These calculated values have been blurred a little, so none is exact

Within approximate HSE06, the Sc-on-Zr substitution directly beside Cl substituting for O in m-ZrO2 is found to have a transition level for 0/-1 relative to the VBM of 4.86 eV.
A nearest-neighbor pair of substitutional silicon on the scandium sublattice and a Si_Sc substitution in bixbyite Sc2O3 was studied in approximate HSE06, where its E_C − ε(0/-2) equals 0.42 eV.
Within approximate HSE06, the nearest-neighbour configuration of the Ti_Al substitutional defect and substitutional C on the O site in α-Al2O3 is found to have a binding energy with the Fermi level at mid-gap of 1.68 eV.
A single Mn atom replacing Ga adjacent to Li on the Ga sublattice in α-GaN was studied in approximate HSE06, where its equilibrium binding energy at the conduction band's bottom equals -0.69 eV.
The O_N substitutional defect next to the Ti_Al substitutional defect in wurtzite AlN (P63mc) was studied in approximate HSE06, where its 0/-1 thermodynamic level below the CBM equals 0.21 eV.
La at a site normally held by Hf next to the Ca_Hf substitutional defect in monoclinic HfO2 was studied in approximate HSE06 (remark: the host may rearrange around Ca_Hf–La_Hf(-1)), where its transition level for -1/-3 relative to the VBM equals 1.7 eV.
P on Si's site next to Si on N's site in β-Si3N4 (P63/m) was studied in approximate HSE06 (remark: some electrons of P_Si–Si_N(-4) may be the host's own; P_Si–Si_N(-4) may not be converged; P_Si–Si_N can rearrange into a lower defect; the host may rearrange around P_Si–Si_N(-4); some electrons of P_Si(-3) may be the host's own), where its Fermi-level-dependent binding energy at the conduction band's bottom equals 2.48 eV.
Within approximate HSE06, Fe on Ga's site next to In on Ga's site in β-Ga2O3 is found to have a transition level for +1/0 relative to the VBM of 0.43 eV.
Within approximate r2SCAN, mobile interstitial Br, q = -1 in GaP (zinc-blende) (remark: The lowest form's or the saddle's largest moves, in the smaller cell and then in HSE06, add up to over 0.8 Å, so HSE06's value is less sure) is found to have a rate-limiting migration barrier (in all three dimensions) of 1.46 eV.
Within approximate HSE06, a Li_Zn substitution beside gallium in place of one zinc atom in crystalline InGaZnO4, with Ga and Zn ordered in rows is found to have a Fermi-level-dependent binding energy at mid-gap of 0.27 eV.
The Te_Si–V_Si complex in the -2 charge state in SiC (4H) was studied in approximate r2SCAN, where its energy barrier for diffusion (excluding formation) (within the (0 0 1) plane) equals 4.06 eV.
Within approximate r2SCAN, O-site C with an adjacent O vacancy carrying total charge 0 in SiO2 (α-quartz, unpaired electrons: 2) (remark: The r2SCAN search in the smaller supercell gave a path whose top lies 0.2 eV above this path's highest saddle in that same cell) is found to have a migration barrier (in all three dimensions) of 4.44 eV.